A fitted model's guesses for possibly hypothetical materials:

Calculations on Ir and Ga on each other's sites in RhIr2Ag2Cu4Ga3 in Amm2 (charge: 0) with ML-r²SCAN yield a formation energy of a close antisite pair of 0.70 eV.